At the ML-r2SCAN+rVV10 level, CuAu(101) on YSi(010) (CrB structure) (remark: this method failed a lab check) shows an interfacial work of separation of 2.36 J/m2. According to ML-r2SCAN+rVV10, Zr(0001) on LiAlO2(100) (γ-LiAlO2 structure) (remark: this method failed a lab check) has an interfacial work of separation of 1.21 J/m2.